Within ML-r2SCAN+rVV10, Pb3Sb4 (R-3m) is found to have a ΔE_f of 0.00 eV atom⁻¹.
Within ML-r2SCAN+rVV10 with HSE06 band edges, a monoclinic MoTe2(001) contact to orthorhombic SnWO4(010) (remark: this method failed a lab check) is found to have a Φ_Bn of 0.80 eV.
Within ML-r2SCAN+rVV10, the cubic CdTe(110)/hexagonal MoTe2(0001) interface (remark: this method failed a lab check) is found to have a W_sep of 0.21 J/m².
Within ML-DFT-r2SCAN, the (310) surface of ZrTaAl16Ni8 (I4/mmm) is found to have a surface formation energy of 1.96 J/m².
Cu6SrZn (No. 187) was studied in ML-DFT-r2SCAN, where its ΔE_f equals 0.00 eV atom⁻¹.
The (100) surface of NaSrSnAsO6 (F-43m) was studied in ML-DFT-r2SCAN, where its VBM depth below vacuum equals 5.21 eV.
Within ML-HSE06+SOC, GaAs0.5Sb0.5/Al0.6875Ga0.3125P on GaAs(110) (remark: this method failed a lab check) is found to have a valence band offset ΔE_v (positive if lower in the second layer) of 1.41 eV.
Within ML-r2SCAN+rVV10, CsLi2S4Sb (No. 121) is found to have a G-modulus of 13.0 GPa.
Within ML-r2SCAN+rVV10, tungsten-silicon-antimony-tellurium glass (5 at.% W, 27 at.% Si, 7 at.% Sb and 61 at.% Te) (remark: a learned potential made the glass) is found to have an E-modulus of 19.4 GPa.
Within ML-r2SCAN with HSE06 band edges, a Br-on-Se substitution (BrSe) in Mo2RuSe4 (No. 2) (in the growth that favours it most) (remark: further charges may be stable) is found to have a defect formation energy at mid-gap of 0.47 eV.
The (100) surface of Sc4SnGeS2 (I41/amd) was studied in ML-r2SCAN+rVV10, where its workfunction equals 4.02 eV.
Within ML-r2SCAN+rVV10, Fd-3m Gd2Sn2O7(110) on P63/mmc Ru(0001) (remark: this method failed a lab check) is found to have a W_sep of 1.54 J/m².